Surrogate-model predictions for possibly hypothetical materials

We ran ML-RPBE on the (11-2) surface of Mg4Ga18Fe18Cu6Pd17 (C2/m) and found that its HCOO adsorption energy using the revised PBE functional of Hammer, Hansen and Nørskov is -1.6 eV.
When cubic tantalum rhodium germanide (TaRhGe) (F-43m) is calculated with ML-DFT (r2SCAN), the mean κ$_{lat}$ at 300 K with no phonon–isotope scattering (r2SCAN phonon BTE) is 32 W/mK.
When the (010) surface of HfNb5C4 (C2/m) is calculated with ML-RPBE, the ΔE_H (RPBE) is -1.0 eV.
We ran ML-DFT (r2SCAN) on the (010) face of orthorhombic BeGeAsP (I2$_1$2$_1$2$_1$) (from the bulk band edges) and found that its ionization energy is 5.3 eV.